Machine-learning estimates, not calculations

We ran ML-predicted r2SCAN+rVV10 on Fm-3m Rh2P(111) on I-42d MgSiAs2(110) (remark: this method failed a lab check: work of separation) and found that its work of separation is 1.65 J/m².

We ran ML-predicted r2SCAN+rVV10 on HfSi2 (010) [Cmcm] covered by CoB (210) [Pnma] and found that its work of separation is 4 J/m².

We ran ML-predicted r2SCAN+rVV10 on a Sr (001)/Ca-terminated CaTiO3 (010) stack (remark: this method failed a lab check: a work of adhesion's change between two substrates) and found that its work of separation is 0.72 J/m².

When As2S3 (010) [P2_1/c] covered by BaMoO3 (100) [Pm-3m] is calculated with ML-predicted r2SCAN+rVV10 (remark: this method failed a lab check: work of separation), the work of separation is 0.81 J/m².